Estimated by a model fitted to DFT

[ML-estimated r²SCAN+rVV10] tetragonal BaTiO3(110) with an AlP(110) overlayer: work of separation = 1.79 J/m^2